A fitted model's guesses for real and hypothetical materials:

Task: estimate the ML-HSE06+SOC result for the interface of AlAs with AlPSb (Sb content 6.25%) on a (001) GaAs substrate (remark: this method failed a lab check).
Answer: band offset CBM(AlP0.9375Sb0.0625) − CBM(AlAs) -0.4 eV

Task: estimate the ML-HSE06+SOC result for the interface of CdMgS (Cd content 93.75%) with In0.4375Al0.5625As0.875Sb0.125 on a (001) GaP substrate (remark: this method failed a lab check).
Answer: band offset CBM(In0.4375Al0.5625As0.875Sb0.125) − CBM(Cd0.9375Mg0.0625S) 0.5 eV